Estimates, from a fitted model

Columns: ML-estimated lattice parameter [angstroms]; ML-estimated polycrystalline Young's modulus [GPa]
SrH0.05Bi0.03P1.97 [I4122]: 9.00 62
LaCu4Zn3 [P4/nmm]: 6.005 88
SrLa2Cu3Sb2O12 [R3]: 6.291 182
I6K2Pd [P4/mnc]: 8.68 13.5
SbO2F [Pm-3m]: 4.288 136
Ta0.335Nb0.335Hf0.11Zr0.099Fe0.011Ti0.11 [Im-3m]: 3.827 124
Zr0.26V0.74Se2 [P63/mmc]: 3.499 48.8
AlPdSb0.5Bi0.5 [F-43m]: 6.49 86
ScGeTe3 [R-3]: 7.13 43.8
EuHO [P4/nmm]: 4.448 84
SmTlSb [P-62m]: 5.496 65
B4Te [P63/mmc]: 5.127 207
LiMnLaO3 [P-6]: 4.968 138
OPd2Pb [Fm-3m]: 5.411 72
Cd6SnP4Cl6 [P213]: 10.07 43.4
Al7Se10 [R32]: 10.19 52
La2Rh5F21 [P41212]: 7.05 58
RbB10 [Im-3]: 6.94 325
EuMgCo0.15Ni0.85H4 [P213]: 6.62 91
La4SnP2 [I-43d]: 9.74 83
GeH6C2S [P41212]: 9.15 10.6
RhFe6Ge6 [P6/mmm]: 5.174 193
KSrSb [P-62m]: 8.51 39.0
RbBaRhC2 [P-3m1]: 5.337 51